Estimates for ideal, clean interfaces

At the estimated r²SCAN+rVV10 level, orthorhombic YSi(111) on tetragonal NiF$_2$(110) (remark: this method failed a lab check: work of separation) shows a W$_{sep}$ of 1.02 J m⁻². According to estimated r²SCAN+rVV10, chalcopyrite CaGeN$_2$(110) on monoclinic LaNbO$_4$(22$\bar{1}$) has a W$_{sep}$ of 1.86 J m⁻². According to estimated r²SCAN+rVV10, cubic Laves phase NdPt$_2$(111) on hexagonal Ta$_4$AlC$_3$(0001) has a W$_{sep}$ of 3.88 J m⁻². According to estimated r²SCAN+rVV10, a film of Cr(110) on BaO(110) (rock salt type) (remark: this method failed a lab check: a work of adhesion's change between two substrates) has a W$_{sep}$ of 1.56 J m⁻². According to estimated r²SCAN+rVV10, cubic YB$_{12}$(110) on orthorhombic NaAlF$_4$(010) (remark: this method failed a lab check: work of separation) has a W$_{sep}$ of 0.72 J m⁻². According to estimated r²SCAN+rVV10, hexagonal YB$_2$(10$\bar{1}$1) on trigonal AgScSe$_2$(10$\bar{1}$2) (remark: this method failed a lab check: work of separation) has a W$_{sep}$ of 1.35 J m⁻². According to estimated r²SCAN+rVV10, A15 Nb$_3$Te(110) on cubic TmAu(110) has a W$_{sep}$ of 3 J m⁻². At the estimated r²SCAN+rVV10 level, bcc Nb(111) on hexagonal Zr$_5$Al$_3$C(0001) shows a W$_{sep}$ of 4.48 J m⁻². At the estimated r²SCAN+rVV10 level, rhombohedral Ti$_5$Al$_2$C$_3$(0001) on hexagonal Ta$_3$AlC$_2$(0001) shows a W$_{sep}$ of 5.28 J m⁻². At the estimated r²SCAN+rVV10 level, Pm-3m TiIr3(111) on Pa-3 PdSb2(111) shows a W$_{sep}$ of 2.87 J m⁻². According to estimated r²SCAN+rVV10, rhombohedral Ni$_3$C(01$\bar{1}$2) on orthorhombic Ag$_2$SO$_4$(001) (remark: this method failed a lab check: work of separation) has a W$_{sep}$ of 1.72 J m⁻². At the estimated r²SCAN+rVV10 level, I-42d CuAlSe2(101) on P4/nmm SmSF(001) shows a W$_{sep}$ of 0.41 J m⁻². At the estimated r²SCAN+rVV10 level, trigonal La$_2$O$_2$Se(01$\bar{1}$1) on triclinic HfZrO$_4$(101) [baddeleyite (-101)] shows a W$_{sep}$ of 1.47 J m⁻². At the estimated r²SCAN+rVV10 level, tetragonal AgLaOS(102) on cubic InP(110) shows a W$_{sep}$ of 0.79 J m⁻². According to estimated r²SCAN+rVV10, Fm-3m ThP(100) on P63/mmc Ti3AlC2(0001) has a W$_{sep}$ of 2.7 J m⁻². At the estimated r²SCAN+rVV10 level, trigonal TiS$_2$(0001) on zircon-type ZrSiO$_4$(110) shows a W$_{sep}$ of 0.19 J m⁻².